Surrogate-model predictions

| formula | method | remark | work of separation [J/m²] |
|---|---|---|---|
| rutile IrO2(110)/pyrite-type RuTe2(100) junction | ML-estimated r2SCAN+rVV10 | this method failed a lab check: work of separation | 2.01 |
| hexagonal LaZn5(11-21)/tetragonal La2O2Te(101) junction | ML-estimated r2SCAN+rVV10 | this method failed a lab check: work of separation | 1.08 |
| Fm-3m ScAs(100) on Pbam Ru5Si3(010) | ML-estimated r2SCAN+rVV10 | - | 2.5 |
| monoclinic Ir4Si5(100)/cubic SrF2(111) junction | ML-estimated r2SCAN+rVV10 | this method failed a lab check: work of separation | 0.61 |
| D0a TaNi3(010)/α-Mg3Sb2(10-11) junction | ML-estimated r2SCAN+rVV10 | this method failed a lab check: work of separation | 2.8 |
| tetragonal YB4(100)/hexagonal Ti(10-11) junction | ML-estimated r2SCAN+rVV10 | - | 3.55 |
| fcc Co(111)/tetragonal TaO2(101) junction | ML-estimated r2SCAN+rVV10 | - | 2.78 |
| rhombohedral NiCl2(0001)/tetragonal Pr2O2Te(101) junction | ML-estimated r2SCAN+rVV10 | - | 0.3 |